ML estimates for materials that may not exist:

nickel platinum hydride Ni2Pt2H [C2/m, monoclinic]; ML-DFT-r2SCAN; shear modulus of elasticity: 72 GPa
MnSb2Se4 [R-3m, rhombohedral], (0001) surface; ML-r²SCAN+rVV10; E_vac − E_VBM: 5.2 eV
film of Os3Mg on hafnium silicate, interfacial oxygen 2 nm⁻²; ML-DFT-r2SCAN (remark: a learned potential made the glass); work per unit area to separate the interface without relaxation: 2.0 J/m^2
TcPd intermetallic [P4/mmm, tetragonal], (1 1 0) surface; ML-DFT-r2SCAN; work function φ: 4.6 eV
niobium diboride on H-terminated diamond(100); ML-DFT-r2SCAN; interfacial energy σ: 2.6 J/m^2
Hf2Ge(101) (I4/mcm) on a tungsten disilicide (001) (I4/mmm) substrate; ML-r²SCAN+rVV10 (remark: this method failed a lab check); interface separation energy: 3.6 J/m^2
Pt9Ru2Sn3Zn2Cs [Cm, monoclinic]; ML-DFT-r2SCAN; ρ(300 K): 46 uOhm cm
calcium silicide Ca9Si5 [P63/m, hexagonal], neutral calcium vacancy (VCa), Ca-rich; ML-DFT-r2SCAN; formation energy E_f: 1.8 eV
amorphous Si49Mo47B4 oxide; ML-DFT-r2SCAN (remark: a learned potential made the glass); static relative permittivity εr: 6.8
Sc5Co2Ni intermetallic [I4/mcm, tetragonal]; ML-DFT-r2SCAN; estimated E_gap: 0.0 eV
platinum dibismuthide on β-Ga2O3(010); ML-r²SCAN with HSE06 band edges (remark: this method failed a lab check); electron injection barrier: 0.9 eV
InSr2GeP [P21/m, monoclinic], silicon atom occupying a phosphorus lattice site (SiP), optimal growth conditions for forming the defect; ML-r²SCAN+rVV10 with HSE06 band edges (remark: further charges may be stable); formation energy (EF = Eg/2): 1.2 eV